Neural-network predictions for known or invented materials (not first-principles results)

According to ML-r2SCAN+rVV10, CuAl2(211) [I4/mcm]/MgO(100) [Fm-3m] has a shortest distance across of 1.9 Å.
According to ML-r2SCAN+SOC, Ag2HgSnTe3S [Cm] has a valence spin splitting coefficient α of 0.785 eV Å.